Estimates for ideal, clean interfaces

film of P-3m1 Ag2F(10-10) on Pbam PbZrO3(001) by estimated r2SCAN+rVV10 (remark: this method failed a lab check: work of separation) → W_sep 1.4 J/m2
film of I4/mmm Sr2ZnN2(110) on Fm-3m BaO(100) by estimated r2SCAN+rVV10 → W_sep 0.6 J/m2
film of Fd-3m LaMg2(111) on Cmcm YSi(001) by estimated r2SCAN+rVV10 → W_sep 1.7 J/m2
film of Im-3m Fe(110) on Pm-3m MgAg(100) by estimated r2SCAN+rVV10 → W_sep 2.8 J/m2
film of Cmce Ga(001) on P6_3/mmc WSe2(0001) by estimated r2SCAN+rVV10 (remark: this method failed a lab check: work of separation) → W_sep 0.4 J/m2
P-1 Bi4O7(010) on I4/mcm CsN3(100) by estimated r2SCAN+rVV10 → W_sep 0.5 J/m2
film of P6_3/mcm Mn5Ge3(10-10) on Pna2_1 BeSiN2(010) by estimated r2SCAN+rVV10 (remark: this method failed a lab check: work of separation) → W_sep 1.8 J/m2
Fm-3m CaTe(100) on P-3m1 SrZn2P2(10-11) by estimated r2SCAN+rVV10 → W_sep 0.4 J/m2
film of C2/m CuAl(001) on Pm-3m KMgF3(100) by estimated r2SCAN+rVV10 (remark: this method failed a lab check: work of separation) → W_sep 0.8 J/m2
film of Pnma Ir2Si(001) on P-3m1 Sc2C(01-11) by estimated r2SCAN+rVV10 → W_sep 3.9 J/m2
film of Cmce Ga(111) on Pm-3m K3AuO(110) by estimated r2SCAN+rVV10 (remark: this method failed a lab check: work of separation) → W_sep 1 J/m2
Pm-3m CuAu3(110) on F-43m YNiBi(110) by estimated r2SCAN+rVV10 (remark: this method failed a lab check: work of separation) → W_sep 2.3 J/m2
Au(111) on Li2O(110) by estimated r2SCAN+rVV10 (remark: this method failed a lab check: a work of adhesion's change between two substrates) → W_sep 0.9 J/m2
film of Fm-3m InTe(100) on Pn-3m SiC2N4(100) by estimated r2SCAN+rVV10 (remark: this method failed a lab check: work of separation) → W_sep 0.6 J/m2
film of P-6m2 NbN(10-11) on P2_1/m In6S7(001) by estimated r2SCAN+rVV10 (remark: this method failed a lab check: work of separation) → W_sep 2.7 J/m2
film of Cmcm NiB(010) on Pm-3m HoRh(100) by estimated r2SCAN+rVV10 → W_sep 3.8 J/m2
film of R-3m SrSn2As2(0001) on R-3m KNdS2(0001) by estimated r2SCAN+rVV10 (remark: this method failed a lab check: work of separation) → W_sep 0.3 J/m2
film of P-62m Pd2Ge(10-10) on I4/mmm VNi3(001) by estimated r2SCAN+rVV10 → W_sep 4.2 J/m2
film of Pnma TiB(101) on Pm-3m LaMg(110) by estimated r2SCAN+rVV10 → W_sep 2.8 J/m2
I4/mmm TiAl3(101) on Pn-3m Ag2O(110) by estimated r2SCAN+rVV10 (remark: this method failed a lab check: work of separation) → W_sep 4.6 J/m2
film of Im-3m Li(100) on C2/m TiO(001) by estimated r2SCAN+rVV10 → W_sep 2.2 J/m2
Pbam Ti9Se2(100) on P3221 SiO2(10-10) by estimated r2SCAN+rVV10 (remark: this method failed a lab check: work of separation) → W_sep 3.4 J/m2
film of Pnma TiSi(001) on Fm-3m YH2(111) by estimated r2SCAN+rVV10 → W_sep 2.3 J/m2
film of Im-3m Li(100) on P6_3/mmc Hf(10-10) by estimated r2SCAN+rVV10 → W_sep 1.8 J/m2
P63mc MoN(10-11) on Cmcm Y3Ge4(001) by estimated r2SCAN+rVV10 → W_sep 3 J/m2
Pb(001) on Si2N2O(110) by estimated r2SCAN+rVV10 (remark: this method failed its lab check) → W_sep 0.8 J/m2
film of I4/mmm Sr4P2O(110) on Fmmm Rb2P3(111) by estimated r2SCAN+rVV10 → W_sep 0.5 J/m2
Al(111) on Nb2C(01−12) (anti-CdI2 structure) by estimated r2SCAN+rVV10 (remark: this method has passed no lab check, and failed one on pairs that react) → W_sep 3.3 J/m2
film of Pm-3m BaMoO3(110) on Pnma LaScO3(100) by estimated r2SCAN+rVV10 (remark: this method failed a lab check: work of separation) → W_sep 2.9 J/m2
film of Fm-3m ScS(100) on P4/mbm RbAlF4(001) by estimated r2SCAN+rVV10 (remark: this method failed a lab check: work of separation) → W_sep 0.1 J/m2
Pd(111) on Ta-terminated Ta2AlC(0001) by estimated r2SCAN+rVV10 (remark: this method has passed no lab check, and failed one on pairs that react) → W_sep 5.4 J/m2
Li(110) on ZrO2(110) (polar orthorhombic hafnia structure) by estimated r2SCAN+rVV10 (remark: this method failed a lab check: a work of adhesion's change between two substrates) → W_sep 1.5 J/m2